About these data: all values are estimated by a machine-learned model of the named method and are neither calculated nor measured. Some random noise has been added.

The entry for a single Ag interstitial at the plane of contact between Os (hcp) and Ge(111) (remark: an idealized interface) records the ML-r2SCAN energy of segregation (dopant at the optimal interface site minus dopant in the semiconductor) as about -1.46 eV.
Turning to N on the Si sublattice at the plane of contact between IrO2 and SiGe(001) (remark: an idealized interface), the ML-r2SCAN bulk-to-interface transfer energy (dopant energy at the best interface site minus that in the semiconductor) amounts to -1.71 eV.
The ML-r2SCAN prediction for the segregation energy (best interface site versus semiconductor bulk, negative values favour pile-up) of an extra Ti atom between lattice sites at the interface between HfGe2 (C49) and Si(110) (remark: an idealized interface) is about -1.7 eV.
For a system consisting of one Na atom in an interstitial position at the NiSi/Ge(111) interface (remark: an idealized interface), the ML-r2SCAN energy of segregation (dopant at the optimal interface site minus dopant in the semiconductor) is about -1.2 eV.
Note that the ML-r2SCAN bulk-to-interface segregation energy for one Ru atom in an interstitial position at the plane of contact between HfN (rock salt) and SiGe(110) (remark: an idealized interface) is about -2.1 eV.
We consider a substitutional Al atom where V3Sn meets Si(110) (remark: an idealized interface), for which the ML-r2SCAN interface segregation energy (lowest-energy interface site minus semiconductor bulk site) is about -1.0 eV.
